| Compound | Symmetry | System | Functional | WF [eV] |
|---|---|---|---|---|
| CuFrLuS3 (010) | Cmcm | - | ML-r²SCAN+rVV10 | 3.07 |
| BaGaS3ScSnSr (112) | P-4m2 | - | ML-PBEsol | 3.16 |
| Nb2P5 | Pnma | (100) surface | ML-r²SCAN | 4.81 |
| Ga2NiTm (021) | Cmcm | - | ML-PBEsol | 3.67 |
| TiNiAu | I4mm | (001) surface | ML-LDA | 5.15 |
| BaGaO8P2 (10-13) | P-3 | - | ML-r²SCAN | 7.00 |
| In12Y15Zr5 (001) | P-1 | - | ML-r²SCAN | 3.35 |
| Fe3Ga3Ge (001) | Immm | - | ML-r²SCAN | 4.50 |